ML-estimated dielectric constant (Ca₂GdSbO₆): 17